Output of a DFT surrogate for possibly hypothetical materials (not calculations).

ML-r2SCAN+rVV10 predicts that a stack of two ThTiSe4 monolayers (remark: this method failed a lab check) has a separation work of 0.299 J/m^2.

ML-r2SCAN+rVV10 with HSE06 band edges predicts that P4/mbm V3B2(201) on P4/nmm NaMgAs(001) (remark: this method failed a lab check) has a barrier height Φ_Bn of 0.21 eV.